Surrogate-model predictions

Calculations on tetragonal WSi₂(110) deposited on tetragonal CoGa₃(111) with surrogate r2SCAN+rVV10 yield a work of separation W_sep of 2.59 J m⁻². Calculations on hexagonal La(0001) deposited on tetragonal ZnSnAs₂(110) with surrogate r2SCAN+rVV10 (remark: this method failed a lab check: work of separation) yield a work of separation W_sep of 2.24 J m⁻². Calculations on Pm-3m TbZn(100) on Pnma SrGd2O4(001) with surrogate r2SCAN+rVV10 (remark: this method failed a lab check: work of separation) yield a work of separation W_sep of 1.48 J m⁻². With surrogate r2SCAN+rVV10, we obtain for bcc W(100) deposited on rhombohedral MoB₂(101̄4) a work of separation W_sep of 5 J m⁻². Calculations on monoclinic TaSb₂(201̄) deposited on MAX-phase Ti₂AlN(101̄0) with surrogate r2SCAN+rVV10 yield a work of separation W_sep of 1.45 J m⁻². With surrogate r2SCAN+rVV10, we obtain for A15 Nb₃Te(110) deposited on α-V₃S(110) a work of separation W_sep of 4.14 J m⁻². With surrogate r2SCAN+rVV10, we obtain for hexagonal Tc(101̄0) deposited on monoclinic Nb₆C₅(110) a work of separation W_sep of 4.92 J m⁻². With surrogate r2SCAN+rVV10, we obtain for tetragonal Nb₅Te₄(100) deposited on fluorite-type NiSi₂(111) a work of separation W_sep of 0.55 J m⁻². With surrogate r2SCAN+rVV10, we obtain for CsCl-type YbIn(100) deposited on triclinic Fe₃Al₂Si₃(001) (remark: this method failed a lab check: work of separation) a work of separation W_sep of 2.66 J m⁻². Calculations on orthorhombic BaAg₂(121) deposited on NaCl-type ThGe(100) with surrogate r2SCAN+rVV10 yield a work of separation W_sep of 1.38 J m⁻². With surrogate r2SCAN+rVV10, we obtain for D03 LaMg₃(110) deposited on cubic Si(100) (remark: this method failed a lab check: work of separation) a work of separation W_sep of 2.3 J m⁻². Calculations on hexagonal SrIn₂P₂(0001) deposited on rhombohedral Ca₂PI(0001) with surrogate r2SCAN+rVV10 yield a work of separation W_sep of 0.56 J m⁻². Calculations on the Pb(111)/Y₂Si₂O₇(111) interface with surrogate r2SCAN+rVV10 (remark: this method failed a lab check: a work of adhesion's change between two substrates) yield a work of separation W_sep of 0.46 J m⁻². Calculations on hexagonal Ti(0001) deposited on tetragonal NbPd₃(001) with surrogate r2SCAN+rVV10 yield a work of separation W_sep of 5.11 J m⁻². With surrogate r2SCAN+rVV10, we obtain for tetragonal Fe₂B(001) deposited on trigonal CaCd₂P₂(0001) (remark: this method failed a lab check: work of separation) a work of separation W_sep of 1.91 J m⁻². With surrogate r2SCAN+rVV10, we obtain for R-3m LiPb(11-20) on Pnnm FeSe2(101) (remark: this method failed a lab check: work of separation) a work of separation W_sep of 0.82 J m⁻².